ML estimates for real and hypothetical materials (not calculations).

Q: What does an ML model of the study of adsorption in HSE06 (starting from r2SCAN's structures) give for the (001) surface of Gd4GeO8 [C2/m]?
A: The adsorption energy E_ads of H₂O calculated with the HSE06 hybrid functional is -0.8 eV.

Task: estimate the ML model of the study of adsorption in HSE06 (starting from r2SCAN's structures) result for the TmPtAl (101) surface [Pnma].
Answer: H adsorption energy (HSE06) -0.7 eV

Task: estimate the ML model of the study of adsorption in HSE06 (starting from r2SCAN's structures) result for the Cu₃Si₄Ir₆O₂₁ (112̄0) surface [P6₃/mmc].
Answer: S adsorption energy (HSE06) -0.9 eV

Q: What does ML-DFT-r2SCAN give for the ZrTiNi₂H₆ (010) surface [Amm2]?
A: The r²SCAN adsorption energy of H is -0.4 eV.

Task: estimate the ML-RPBE result for the Al₁₂ZnFe₂ (001) surface [P2₁/m].
Answer: O adsorption energy (RPBE) -1.6 eV

Q: What does ML-RPBE give for the CuPt₁₂Sn₃ (115) surface [P4/mmm]?
A: The H adsorption energy (RPBE) is -0.5 eV.

Task: estimate the ML-RPBE result for the ScCu (001) surface [P4/nmm].
Answer: H adsorption energy (RPBE) -0.5 eV

Task: estimate the ML model of the study of adsorption in HSE06+D4 (starting from r2SCAN's structures) result for the (100) surface of ZrCrMoAsP3 [Pbam].
Answer: E_ads(H) from HSE06+D4 -0.7 eV

Q: What does an ML model of the study of adsorption in HSE06 (starting from r2SCAN's structures) give for the (10-12) surface of Zr4Sn2CN [P-3m1]?
A: The S adsorption energy (HSE06) is -2.8 eV.

Task: estimate the ML-BEEF-vdW, on RPBE's structures result for the Au₁₂In₃Al (100) surface [P4/mmm].
Answer: BEEF-vdW adsorption energy of CO -0.2 eV

Q: What does ML-RPBE give for the Cr₃In₂C (110) surface [P4₁32]?
A: The H adsorption energy (RPBE) is -0.5 eV.

Q: What does an ML model of the study of adsorption in HSE06+D4 (starting from r2SCAN+rVV10's structures) give for the Ba₄CuAgBi₂ (110) surface [P1̄]?
A: The ΔE_ads(HCOO) at the HSE06-D4 level is -2.9 eV.

Q: What does ML-RPBE give for the ScRhCu₂ (203̄) surface [P2/m]?
A: The Cl adsorption energy (RPBE) is -1.9 eV.

Q: What does ML-DFT-r2SCAN give for the (111) surface of Ti2RuAl [P4/mmm]?
A: The r²SCAN adsorption energy of O is -2.9 eV.

Q: What does ML-BEEF-vdW, on RPBE's structures give for the ZrNbGa₄ (031) surface [Pmmm]?
A: The BEEF-vdW adsorption energy of CO is -1.5 eV.

Task: estimate the ML model of the study of adsorption in HSE06 (starting from r2SCAN's structures) result for the Hf₂CuN (0001) surface [P6₃/mmc].
Answer: O adsorption energy (HSE06) -3.4 eV

Task: estimate the ML model of the study of adsorption in HSE06+D4 (starting from r2SCAN's structures) result for the Sc₇S₈ (212) surface [P1̄].
Answer: E_ads(H) from HSE06+D4 0.2 eV

Q: What does ML-DFT-r2SCAN give for the Pd₁₄PSe₁₃ (0001) surface [R3]?
A: The r²SCAN adsorption energy of H is -0.3 eV.

Q: What does ML-DFT-r2SCAN give for the CaNp₅SnTe₂ (310) surface [Cmce]?
A: The r²SCAN adsorption energy of F is -2.7 eV.

Q: What does ML-RPBE give for the (10-10) surface of Pt9Ni3B5 [P-62m]?
A: The H adsorption energy (RPBE) is -0.4 eV.

Q: What does an ML model of the study of adsorption in HSE06+D4 (starting from r2SCAN's structures) give for the Ni₂Au₂Ge₃Sn (211) surface [P4̄m2]?
A: The E_ads(Cl) from HSE06+D4 is -1.0 eV.

Task: estimate the ML-DFT-r2SCAN result for the SmNi₂B₂C (103) surface [I4/mmm].
Answer: r2SCAN E_ad(HCOO) -3.1 eV

Task: estimate the ML-RPBE result for the Hf₅TiN₆ (310) surface [C2/m].
Answer: H adsorption energy (RPBE) -0.5 eV

Task: estimate the ML-DFT-r2SCAN result for the Zr₄Nb₂Al₅ (512̄) surface [C2/m].
Answer: r²SCAN adsorption energy of H -1.3 eV